Estimates from a network trained on simulations for real and hypothetical materials.

Within ML-DFT (r2SCAN), Sc₂Fe₄Cu₃Pd₂₇ (R3̄m) is found to have an estimated E_g of 0.00 eV.
Within ML-DFT (r2SCAN), the (130) face of Zr₃SrC (Cmcm) is found to have a work function φ of 3.09 eV.
a-ZrO₂ with a Ni₃Nb overlayer was studied in ML-DFT (r2SCAN) (remark: a learned potential made the glass), where its unrelaxed work of separation equals 2.43 J/m².
Zn₆PtGeS₈ (F4̄3m) was studied in ML-DFT (r2SCAN), where its E_form equals -0.73 eV/atom.